Task: estimate the ML-r²SCAN result for PaS3 (space group P4/nmm, No. 129).
Answer: magnetic moment 0.000 μB/atom